Estimates, from a fitted model

For each compound: ML-estimated thermal conductivity [W/(m K)]; ML-estimated formation enthalpy [eV/atom]
YbDyTe3 (Cmcm) is 0.86 -1.53
RbZnYF$_6$ is 1.68 -3.54
ScS$_5$ is 3.67 -0.92
DyCuO$_{2.97}$Se$_{0.03}$ is 3.64 -2.35
Er2Yb2Tb2Si6O21 is 3.89 -3.54
AgBiTeO is 0.61 -0.60
La$_{0.98}$Ce$_{0.02}$Zn$_3$P$_3$ is 2.81 -0.74
Fe$_3$RhO$_6$ is 8.4 -1.53
KZnBi is 2.11 -0.36
BaSiSb$_2$ is 2.49 -0.57
Ca$_{2.88}$Fe$_{0.09}$Mn$_{0.03}$Al$_2$Si$_{2.82}$Ge$_{0.18}$O$_{12}$ (Ia-3d) is 6.4 -3.37
Ag$_{0.52}$Te$_{0.48}$ (Pm-3m) is 11.6 -0.09
ScSnTe3 is 1.10 -0.78
SrMn$_2$S$_3$ is 2.08 -1.53
Pr$_6$FeBi$_2$ is 1.27 -0.55
Sr$_2$MoP$_{12}$ is 3.09 -0.47